Estimates for ideal, clean interfaces

I4/mmm In(001) on Im-3m Ta(111); ML-predicted r2SCAN+rVV10; work of separation 2.96 J/m²